Neural-network predictions for materials that may not exist (not first-principles results).

1. SbAsSe3 in P21/c, no. 14, Fe_Sb center: ML-r2SCAN+rVV10 with HSE06 band edges (remark: further charges may be stable) (+/0) charge transition level above the VBM 0.17 eV